The following values are all machine-learning estimates of the named functional's results, rather than calculations or measurements. Some random noise has been added.

In the case of the 1NN complex of a single H atom replacing Te with the H_Te substitutional defect in zinc-blende CdTe, the binding energy (cost of moving the two defects far apart, all species neutral) from surrogate HSE06 is about 0.72 eV.
Here the total neutral-cluster binding energy for a vacancy whose nearest neighbours include four Ge in silicon is given by surrogate HSE06 as about 1.9 eV.
For the pairing energy (isolated neutral defects minus neutral pair, positive if bound) of substitutional Cd on the La site as a nearest neighbour of an empty La lattice site in La2O3 (P-3m1), surrogate HSE06 yields -0.68 eV.
What does surrogate r2SCAN give for the dopant segregation energy (best interface site relative to the semiconductor interior, negative if the interface is preferred) of the Ca/Si(001) heterointerface hosting the Sc_i defect (remark: an idealized interface)? -1.3 eV.
The surrogate r2SCAN result for the relaxed separation work (lower of the values for leaving the impurity on the film or on the substrate) of B-ended TiB2(0001) (aluminium diboride structure) coated with Pt(111), with an amount of F equivalent to 1/4 ML at the boundary (remark: not checked against measurements) is 0.9 J/m2.
Q: What is the surrogate r2SCAN solute segregation energy (energy with the dopant at its preferred interface site less that with it in the semiconductor) for the C_Ge substitutional defect at the interface between ZrSi (FeB type) and Ge(111) (remark: an idealized interface)? A: about -1.3 eV.
[surrogate r2SCAN] The dopant segregation energy for a single Zr interstitial in the interfacial region of ScIr2 (relaxed from COD 2310175)/SiGe(110) (remark: an idealized interface) is about -2.44 eV.
Checked the surrogate r2SCAN+rVV10 interfacial work of separation (both surfaces relaxed, impurity retained by the one that binds it more strongly) for a layer of In(101) on a substrate of MgF2(110) (rutile structure) with B at a coverage of 0.64 ML sandwiched between them (remark: this method failed a lab check: a work of adhesion's change between two substrates) and got 0.2 J/m².
Note on an interface holding 1.2e15 atoms/cm² of S between Cd(0001) and TiO2-ended BaTiO3(001) (cubic perovskite structure) (remark: not checked against measurements): film-substrate work of separation (including relaxation, with the impurity remaining on the surface where it is more stable) with surrogate r2SCAN is about 0.0 J/m².
The pairwise binding energy for the 1NN complex of substitutional Si with substitutional O in germanium (remark: all defects neutral), according to surrogate HSE06, is 1.1 eV.
The predicted work of separation (relaxed, with the impurity staying on whichever surface gives the lower energy) for the W(110)/rock salt-type MgO(001) stack with 3.4e14 C atoms per square centimetre between the layers (remark: this method failed a lab check: a work of adhesion's change between two substrates), using surrogate r2SCAN+rVV10, is 0.75 J/m².
Surrogate r2SCAN puts the segregation energy (negative when the best interface site is more stable than a site inside the semiconductor) for Al substituting for Si at the interface between Nb3Rh (relaxed from COD 1538197) and Si(001) (remark: an idealized interface) at -1.5 eV.
For the interface between Mo(110) and bixbyite-type Sc2O3(110) containing C impurities at 8.8e14 cm⁻² (remark: this method failed a lab check: a work of adhesion's change between two substrates), the interfacial work of separation (both surfaces relaxed, impurity retained by the one that binds it more strongly) expected from surrogate r2SCAN+rVV10 is about 1.1 J/m2.
The surrogate r2SCAN number for the segregation energy (energy change on moving the dopant from inside the semiconductor to its most stable interface site) of a single Al interstitial in the interfacial region of Pt3Ga (relaxed from COD 1523390)/Si(001) (remark: an idealized interface) is -3.5 eV.
In surrogate HSE06, the pair binding energy (energy of the isolated neutral defects minus that of the neutral pair) associated with a defect pair in Si (Fd-3m) with the Hf_i defect next to Mg substituting for Si is 2.0 eV.
Note that the surrogate HSE06 binding energy (neutral pair relative to its separate neutral parts, positive if bound) for an extra H atom between lattice sites immediately neighbouring the Cl interstitial in anatase TiO2 is 3.4 eV.
Density functional theory with surrogate r2SCAN puts the segregation energy per atom (most stable interface position minus a position inside the semiconductor) for the In_Si substitutional defect at the junction of IrGa (relaxed from COD 1523837) and Si(111) (remark: an idealized interface) at -1.4 eV.
Next is the defect in silicon made by adding a single Ru interstitial to a monovacancy with three Se substituted in its first shell, where surrogate HSE06 puts the interstitial binding energy (relative to the existing neutral cluster and a distant neutral interstitial, positive if bound) at 1.2 eV.
